Machine-learning estimates, not calculations

Formula	Theory	Remark	Work of separation [J/m²]
Pnma LaAsTe(001) on P-3m1 CaZn2P2(10-11)	ML-estimated r²SCAN+rVV10	-	0.84
CuZn(110)–aluminium diboride-type YB2(10−11) interface	ML-estimated r²SCAN+rVV10	this method has passed no lab check, and failed one on pairs that react	2.59
CsCl-type TmTl(110) deposited on rhombohedral Sr3P2O8(01-12)	ML-estimated r²SCAN+rVV10	this method failed a lab check: work of separation	1.44
orthorhombic ScGe(001) deposited on C49 ZrSi2(001)	ML-estimated r²SCAN+rVV10	-	2.03
Tl(0001)–CuAl2-type Ni2B(112) interface	ML-estimated r²SCAN+rVV10	this method has passed no lab check, and failed one on pairs that react	2.02
Ni(001)–rock salt-type HfC(110) interface	ML-estimated r²SCAN+rVV10	this method has passed no lab check, and failed one on pairs that react	4.67
F-43m BeSe(110) on R-3c TeO3(01-12)	ML-estimated r²SCAN+rVV10	-	1.76
hexagonal Pt2Ge(10-10) deposited on cubic SrPd2(100)	ML-estimated r²SCAN+rVV10	-	2.76
tetragonal CuMnAs(100) deposited on fcc Co(111)	ML-estimated r²SCAN+rVV10	-	3.45
Co(0001)–rock salt-type ZrC(001) interface	ML-estimated r²SCAN+rVV10	this method has passed no lab check, and failed one on pairs that react	2.99
W(110) on Mo-ended Mo3Si(001) (A15 structure)	ML-estimated r²SCAN+rVV10	this method has passed no lab check, and failed one on pairs that react	4.49
fcc Pd(100) deposited on D03 LaMg3(100)	ML-estimated r²SCAN+rVV10	-	3.9
hexagonal Ru(0001) deposited on trigonal SiO2(10-11)	ML-estimated r²SCAN+rVV10	this method failed a lab check: work of separation	2.36
P4/mmm NbIr(110) on Ibam V6Si5(010)	ML-estimated r²SCAN+rVV10	-	4.86
cubic Ir(111) deposited on CsCl-type LiTl(110)	ML-estimated r²SCAN+rVV10	-	3.14
fcc Ni(110) deposited on tetragonal TiAlN2(110) [rock salt (100)]	ML-estimated r²SCAN+rVV10	-	2.71
tetragonal Ta2B(001) deposited on cubic CsF(100)	ML-estimated r²SCAN+rVV10	this method failed a lab check: work of separation	0.58
bcc Na(110) deposited on CsCl-type ThTe(111)	ML-estimated r²SCAN+rVV10	-	0.61
Ir(001)–delafossite-type PtCoO2(11−20) interface	ML-estimated r²SCAN+rVV10	this method has passed no lab check, and failed one on pairs that react	3.06
tetragonal Ti5Si4(101) deposited on orthorhombic Ag3PS4(100)	ML-estimated r²SCAN+rVV10	this method failed a lab check: work of separation	2.2
orthorhombic V3B4(001) deposited on trigonal SrMg2N2(0001)	ML-estimated r²SCAN+rVV10	this method failed a lab check: work of separation	2.69
hexagonal WC(11-20) deposited on cubic ZnAl2O4(111)	ML-estimated r²SCAN+rVV10	this method failed a lab check: work of separation	3.31
R-3m RbNdO2(0001) on Cmcm CaSO4(001)	ML-estimated r²SCAN+rVV10	-	0.35
Ca(001)–GeO2(110) (rutile type) interface	ML-estimated r²SCAN+rVV10	this method failed a lab check: a work of adhesion's change between two substrates	2.59